Estimated by a model fitted to DFT

| formula | case | method | remark | result |
|---|---|---|---|---|
| crystalline InGaZnO4, with Ga and Zn ordered in rows | N_O-Na_In complex | ML-estimated HSE06 | shallow levels aren't counted | ε(+3/+2) above the valence band maximum 0.98 eV |
| wurtzite AlN | nearest-neighbour configuration of Be on the Al sublattice and the C interstitial | surrogate HSE06 | shallow levels aren't counted | (-1/-2) level measured from the valence band maximum 4.63 eV |